Estimated by a model fitted to DFT

We ran ML-predicted r²SCAN+rVV10 on TiAl(101) on LiGaO2(010) (β-NaFeO2 structure) (remark: this method failed a lab check: a work of adhesion's change between two substrates) and found that its work of separation (WoS) is 2.3 J m⁻².
When bcc K(100) on monoclinic ZrTe3(001) is calculated with ML-predicted r²SCAN+rVV10, the work of interfacial separation is 1 J m⁻².
When Mg(0001) deposited on K-ended KMgF3(001) is calculated with ML-predicted r²SCAN+rVV10 (remark: this method failed a lab check: a work of adhesion's change between two substrates), the work of separation (WoS) is 0.2 J m⁻².
When cubic CdF2(111) on orthorhombic Ca2Ge(001) is calculated with ML-predicted r²SCAN+rVV10, the work of interfacial separation is 1.7 J m⁻².